Surrogate-model predictions

Q: What does ML-r2SCAN+rVV10 give for a diplatinum silicide (112) [I4/mmm]/germanium(100) [Fd-3m] stack (remark: this method failed a lab check: work of separation)?
A: The work of separation W_sep is 2.49 J/m².

Q: What does ML-r2SCAN+rVV10 give for a hafnium digermanide (021) [Cmcm]/calcium zirconate (100) [Pnma] stack (remark: this method failed a lab check: work of separation)?
A: The work of separation W_sep is 0.83 J/m².

Q: What does ML-r2SCAN+rVV10 give for P42/mnm MgF2(100) on R-3m CdCN2(01-12)?
A: The work of separation W_sep is 0.46 J/m².

Task: estimate the ML-r2SCAN+rVV10 result for a calcium chromate (101) [I41/amd]/indium arsenide (110) [F-43m] stack.
Answer: work of separation W_sep 0.38 J/m²

Q: What does ML-r2SCAN+rVV10 give for a scandium phosphate (110) [I41/amd]/gadolinium tantalate (010) [P2/c] stack?
A: The work of separation W_sep is 1.08 J/m².

Q: What does ML-r2SCAN+rVV10 give for a TiIr3(110) [Pm-3m]/silicon carbide (110) [F-43m] stack (remark: this method failed a lab check: work of separation)?
A: The work of separation W_sep is 4.09 J/m².

Q: What does ML-r2SCAN+rVV10 give for an YPd3(100) [Pm-3m]/Ti2GaN(0001) [P63/mmc] stack?
A: The work of separation W_sep is 4.68 J/m².

Task: estimate the ML-r2SCAN+rVV10 result for a RbHoO2(10-14) [R-3m]/lanthanum copper oxyselenide (101) [P4/nmm] stack.
Answer: work of separation W_sep 0.89 J/m²

Q: What does ML-r2SCAN+rVV10 give for a RbHoSe2(0001) [R-3m]/gallium arsenide (111)A [F-43m] stack?
A: The work of separation W_sep is 0.29 J/m².

Q: What does ML-r2SCAN+rVV10 give for a vanadium aluminum carbide (0001) [P63/mmc]/ScAlN2(100) [Pmc21] [wurtzite (11-20)] stack (remark: this method failed a lab check: work of separation)?
A: The work of separation W_sep is 3.87 J/m².

Q: What does ML-r2SCAN+rVV10 give for a platinum(110) [Fm-3m]/lithium zinc phosphide (110) [F-43m] stack (remark: this method failed a lab check: work of separation)?
A: The work of separation W_sep is 3.18 J/m².

Q: What does ML-r2SCAN+rVV10 give for cobalt aluminide (110) on top of SnO2-terminated barium stannate (001) (remark: this method failed a lab check: a work of adhesion's change between two substrates)?
A: The work of separation W_sep is 2.1 J/m².

Q: What does ML-r2SCAN+rVV10 give for a scandium fluoride (100) [Pm-3m]/Ba2ZrO4(001) [I4/mmm] stack?
A: The work of separation W_sep is 1.46 J/m².

Task: estimate the ML-r2SCAN+rVV10 result for a ScPd3(110) [Pm-3m]/indium antimonide (110) [F-43m] stack (remark: this method failed a lab check: work of separation).
Answer: work of separation W_sep 2.27 J/m²

Q: What does ML-r2SCAN+rVV10 give for a bismuth(0001) [R-3m]/Ag2BaS2(0001) [P-3m1] stack (remark: this method failed a lab check: work of separation)?
A: The work of separation W_sep is 0.63 J/m².

Task: estimate the ML-r2SCAN+rVV10 result for a SrTl(110) [Pm-3m]/triiron aluminide (111) [Fm-3m] stack.
Answer: work of separation W_sep 1.91 J/m²

Task: estimate the ML-r2SCAN+rVV10 result for a ditantalum nitride (11-2-1) [P-31m]/dicobalt boride (110) [I4/mcm] stack.
Answer: work of separation W_sep 4.49 J/m²

Task: estimate the ML-r2SCAN+rVV10 result for a barium hydride iodide (001) [P4/nmm]/calcium fluoride (111) [Fm-3m] stack.
Answer: work of separation W_sep 0.18 J/m²

Q: What does ML-r2SCAN+rVV10 give for a cadmium diphosphide (100) [Pna21]/AlInN2(010) [Pmc21] [wurtzite (10-10)] stack?
A: The work of separation W_sep is 1.67 J/m².

Q: What does ML-r2SCAN+rVV10 give for an yttrium iodide (0001) [R-3]/antimony telluride (0001) [R-3m] stack?
A: The work of separation W_sep is 0.23 J/m².

Task: estimate the ML-r2SCAN+rVV10 result for a LaRu2(100) [Fd-3m]/lanthanum(111) [Fm-3m] stack.
Answer: work of separation W_sep 3.02 J/m²

Q: What does ML-r2SCAN+rVV10 give for Pnma CoB(001) on Pm-3n W(100)?
A: The work of separation W_sep is 5.44 J/m².

Q: What does ML-r2SCAN+rVV10 give for a TiIr3(100) [Pm-3m]/lithium(110) [Im-3m] stack?
A: The work of separation W_sep is 3.26 J/m².

Task: estimate the ML-r2SCAN+rVV10 result for P-6m2 WC(10-10) on Fm-3m Pt(110).
Answer: work of separation W_sep 4.83 J/m²

Q: What does ML-r2SCAN+rVV10 give for a calcium iodide (0001) [P-3m1]/Mg3Nb6O11(0001) [P-3m1] stack?
A: The work of separation W_sep is 0.4 J/m².

Task: estimate the ML-r2SCAN+rVV10 result for a LaZn(110) [Pm-3m]/La4Ti3O12(10-14) [R-3] stack (remark: this method failed a lab check: work of separation).
Answer: work of separation W_sep 1.81 J/m²

Q: What does ML-r2SCAN+rVV10 give for a hafnium(0001) [P63/mmc]/RbSmS2(0001) [R-3m] stack (remark: this method failed a lab check: work of separation)?
A: The work of separation W_sep is 0.33 J/m².

Task: estimate the ML-r2SCAN+rVV10 result for Pa-3 RuTe2(110) on F-43m ErAuSn(110).
Answer: work of separation W_sep 2.07 J/m²

Task: estimate the ML-r2SCAN+rVV10 result for a lithium selenide (110) [Fm-3m]/silver aluminum selenide (101) [I-42d] stack.
Answer: work of separation W_sep 0.49 J/m²

Task: estimate the ML-r2SCAN+rVV10 result for chromium(110) on top of ruthenium diboride (210) (remark: this method has passed no lab check, and failed one on pairs that react).
Answer: work of separation W_sep 3.95 J/m²

Task: estimate the ML-r2SCAN+rVV10 result for I41md NbP(101) on R-3m RbHoO2(0001) (remark: this method failed a lab check: work of separation).
Answer: work of separation W_sep 0.63 J/m²

Q: What does ML-r2SCAN+rVV10 give for I4/mmm Dy2O2Te(103) on Fd-3m Si(110)?
A: The work of separation W_sep is 1.47 J/m².